Properties predicted by machine learning for known or invented materials

B75C6N19 glass (3.114 g/cc) was studied in ML-r2SCAN+rVV10 (remark: a learned potential made the glass), where its formation energy equals -0.09 eV/atom. Within ML-HSE, Ga_Mg in MgHgZn2Se4 (magnesium mercury zinc selenide) [I-42m] (remark: further charges may be stable) is found to have a transition level above valence band (+1/0) of 1.97 eV. Within ML-r2SCAN+U+rVV10, Rb2Mn3PbBr10 (rubidium manganese lead bromide) [P-1] is found to have a mean electron effective mass of 5.4 m_e. Zn3Ga2GeTe4S4 [P-4] was studied in ML-r2SCAN+rVV10, where its predicted band gap equals 1.01 eV.